Machine-learning estimates, not calculations

ML-predicted r2SCAN meta-GGA run on hexagonal SiC in P6₃mc, diffusion of carbon-site manganese via carbon vacancies, 4H, q = +2 finished: migration barrier = 5.28 eV
ML-r2SCAN meta-GGA run on GaAs in F-43m, Sr migration by the interstitial mechanism, zinc-blende, charge +2 finished: migration barrier = 1.46 eV
estimated r2SCAN meta-GGA run on AlAs, diffusion of arsenic-site carbon via arsenic vacancies, q = -2 finished: migration barrier = 2.61 eV
surrogate HSE06 hybrid DFT run on cubic Y₂O₃ in Ia3̄, diffusion of yttrium-site strontium via yttrium vacancies, bixbyite, q = -4 finished: migration barrier = 2.61 eV